Values estimated by a neural network for possibly hypothetical materials.

## Ag3ReO4Te (P212121)
ML-r²SCAN results
predicted band gap: 1.52 eV